Estimates for ideal, clean interfaces

Formula & Theory & Remark & Interface separation energy [J/m²] \\
\hline
Pm-3m NdHg(110) on Im-3m Na(110) & ML-r²SCAN+rVV10 & - & 0.9 \\
bcc Li(100) on rhombohedral Ca$_{2}$PI(10$\bar{1}$4) & ML-r²SCAN+rVV10 & this method failed a lab check: work of separation & 0.6 \\
orthorhombic Pt$_{2}$Ge$_{3}$(001) on rhombohedral PtTe(0001) & ML-r²SCAN+rVV10 & - & 0.9 \\
Imm2 Cu2SnTe3(010) on Fm-3m SnF3(110) & ML-r²SCAN+rVV10 & this method failed a lab check: work of separation & 0.3 \\